# Neural-network predictions for real and hypothetical materials (not calculations)

ML-r2SCAN run on amorphous Al2O3 with a PtZr metal gate, interfacial oxygen 7 nm⁻² (remark: a learned potential made the glass; this method failed a lab check) finished: effective work function = 4.33 eV
ML-r2SCAN run on amorphous Al2O3 with a Pd3Hf metal gate, interfacial oxygen 2 nm⁻² (remark: a learned potential made the glass; this method failed a lab check) finished: effective work function = 4.65 eV
ML-r2SCAN run on Sc3Ni on amorphous Al2O3 (remark: a learned potential made the glass; this method failed a lab check) finished: effective work function = 3.43 eV
ML-r2SCAN run on amorphous SiO2 with a largely disordered AlCd metal gate (remark: a learned potential made the glass; this method failed a lab check) finished: effective work function = 3.82 eV
ML-r2SCAN run on amorphous HfO2 with a Zr3Si metal gate, interfacial oxygen 4.5 nm⁻² (remark: a learned potential made the glass; this method failed a lab check) finished: effective work function = 3.61 eV
ML-r2SCAN run on amorphous ZrO2 with a crystalline Au3HfN4 metal gate (remark: a learned potential made the glass; this method failed a lab check) finished: effective work function = 4.33 eV
ML-r2SCAN run on amorphous HfSiO4 with a crystalline Mo metal gate, interfacial oxygen 4.5 nm⁻² (remark: a learned potential made the glass; this method failed a lab check) finished: effective work function = 4.54 eV
ML-r2SCAN run on amorphous HfSiO4 with a Ta3Ir metal gate, interfacial oxygen 2 nm⁻² (remark: a learned potential made the glass; this method failed a lab check) finished: effective work function = 4.28 eV
ML-r2SCAN run on amorphous HfO2 with a Be3Mo metal gate (remark: a learned potential made the glass; this method failed a lab check) finished: effective work function = 3.66 eV
ML-r2SCAN run on amorphous ZrO2 with a crystalline HfWC2 metal gate, interfacial oxygen 4.5 nm⁻² (remark: a learned potential made the glass; this method failed a lab check) finished: effective work function = 3.74 eV
ML-r2SCAN run on amorphous Al2O3 with a FeTa metal gate (remark: a learned potential made the glass; this method failed a lab check) finished: effective work function = 3.88 eV
ML-r2SCAN run on amorphous HfO2 with a Sr3Si metal gate, interfacial oxygen 4.5 nm⁻² (remark: a learned potential made the glass; this method failed a lab check) finished: effective work function = 3.31 eV
ML-r2SCAN run on amorphous HfO2 with a Tl3Zr metal gate (remark: a learned potential made the glass; this method failed a lab check) finished: effective work function = 3.64 eV
ML-r2SCAN run on largely disordered Ca3Ir on amorphous SiO2 (remark: a learned potential made the glass; this method failed a lab check) finished: effective work function = 2.93 eV
ML-r2SCAN run on amorphous ZrO2 with an OsRu metal gate (remark: a learned potential made the glass; this method failed a lab check) finished: effective work function = 4.51 eV
ML-r2SCAN run on amorphous ZrO2 with a crystalline V3NbC4 metal gate (remark: a learned potential made the glass; this method failed a lab check) finished: effective work function = 4.22 eV
ML-r2SCAN run on crystalline Ru3WN4 on amorphous ZrO2 (remark: a learned potential made the glass; this method failed a lab check) finished: effective work function = 4.23 eV
ML-r2SCAN run on amorphous Al2O3 with a Sr3Hf metal gate (remark: a learned potential made the glass; this method failed a lab check) finished: effective work function = 3.28 eV
ML-r2SCAN run on Al3Hf on amorphous ZrO2 with 2 O/nm² between them (remark: a learned potential made the glass; this method failed a lab check) finished: effective work function = 3.65 eV
ML-r2SCAN run on amorphous Al2O3 with a NiTc metal gate (remark: a learned potential made the glass; this method failed a lab check) finished: effective work function = 4.37 eV
ML-r2SCAN run on crystalline NbZrN2 on amorphous Al2O3 with 7 O/nm² between them (remark: a learned potential made the glass; this method failed a lab check) finished: effective work function = 5.21 eV
ML-r2SCAN run on amorphous Al2O3 with a Ti3Ni metal gate (remark: a learned potential made the glass; this method failed a lab check) finished: effective work function = 3.73 eV
ML-r2SCAN run on ZrNi on amorphous Al2O3 (remark: a learned potential made the glass; this method failed a lab check) finished: effective work function = 3.74 eV
ML-r2SCAN run on amorphous Al2O3 with a Mo3Nb metal gate, interfacial oxygen 4.5 nm⁻² (remark: a learned potential made the glass; this method failed a lab check) finished: effective work function = 4.40 eV